Estimated by a model fitted to DFT

- zinc-blende GaAs, one Y atom in place of a host Ga atom adjacent to one Fe atom in place of a host Ga atom: surrogate HSE06 (remark: shallow levels aren't counted) thermodynamic 0/-1 level above the valence band 0.51 eV
- bulk 2H-WS2, nearest-neighbour configuration of substitutional Cl on the S site and one Zn atom in place of a host W atom: ML-HSE06 complex binding energy for total charge 0 1.34 eV
- bixbyite Y2O3, La on Y's site next to interstitial O: estimated HSE06 binding energy of the pair in charge state +1 0.14 eV
- wurtzite ZnO, nearest-neighbor pair of a zinc interstitial and an extra, interstitial chromium atom: surrogate HSE06 pair binding energy at total charge +1 0.83 eV
- anatase TiO2, complex of a chlorine atom occupying an oxygen site and a La_Ti substitution: ML-estimated HSE06 binding energy with pair and constituents neutral 2.79 eV
- rock-salt MgO, single Se atom replacing O next to a single Sb atom replacing Mg: estimated HSE06 (remark: shallow levels aren't counted) +2/+1 thermodynamic level below the CBM 3.57 eV
- bixbyite In2O3, Hf on In's site next to interstitial N: ML-HSE06 neutral complex dissociation energy 1.33 eV
- HfO2, Cu interstitial with charge 0, polar orthorhombic: ML-r2SCAN hopping barrier for long-range diffusion 1.25 eV